# Machine-learning estimates for real and hypothetical materials (not simulated directly)

When NaBaBO3 [P21/c] is calculated with ML-r²SCAN, the energy separation between the two lowest conduction bands is 0.6 eV.
We ran ML-r2SCAN+rVV10 on C24H38N8O8 [No. 2] and found that its energy separation between the two lowest conduction bands is 0.1 eV.
We ran ML-r2SCAN+rVV10 on C18H14Br2N2Pd [C2/c] and found that its energy separation between the two lowest conduction bands is 0.0 eV.
We ran ML-r²SCAN on Li2TmAl2SbO8 [P2] and found that its energy separation between the two lowest conduction bands is 1.3 eV.
We ran ML-r2SCAN+rVV10 on C10H10Br2N6O2Mg [No. 11] and found that its energy separation between the two lowest conduction bands is 0.0 eV.
We ran ML-r2SCAN+rVV10 on Cs3Ir3Br8Cl4 [No. 147] and found that its energy separation between the two lowest conduction bands is 0.1 eV.
When Zn3O2Te [No. 6] is calculated with ML-r2SCAN+rVV10, the energy separation between the two lowest conduction bands is 2.3 eV.
When C15H13PbS4 [No. 2] is calculated with ML-r2SCAN+rVV10, the energy separation between the two lowest conduction bands is 0.4 eV.
When HgCl2 [Pbcn] is calculated with ML-r2SCAN+rVV10, the energy separation between the two lowest conduction bands is 0.6 eV.
We ran ML-r2SCAN+rVV10 on Ge14H16S2 [P21/c] and found that its energy separation between the two lowest conduction bands is 0.0 eV.
When Ge26H36Br4O8Zn [P-1] is calculated with ML-r2SCAN+rVV10, the energy separation between the two lowest conduction bands is 0.1 eV.
We ran ML-r²SCAN on In2SrF8 [No. 160] and found that its energy separation between the two lowest conduction bands is 3.3 eV.
When Sr9Hf2Sn4O21 [No. 150] is calculated with ML-r²SCAN, the energy separation between the two lowest conduction bands is 0.8 eV.
When ordered KSr0.5Ca0.5Bi [No. 5] is calculated with ML-r2SCAN+rVV10, the energy separation between the two lowest conduction bands is 0.9 eV.
We ran ML-r2SCAN+rVV10 on C7H13IO5 [No. 5] and found that its energy separation between the two lowest conduction bands is 0.1 eV.
When BaMgV2O7 [No. 14] is calculated with ML-r²SCAN, the energy separation between the two lowest conduction bands is 0.0 eV.